Q: What does ML-r²SCAN give for amorphous AlSiLaOxNy (Al:Si:La = 51:44:5, O:N = 78:22) (remark: a learned potential made the glass)?
A: The formation energy is -2.60 eV/atom.

Q: What does ML-r²SCAN give for amorphous Mg0.53Si0.35Al0.12O1.41 (remark: a learned potential made the glass)?
A: The formation energy is -2.95 eV/atom.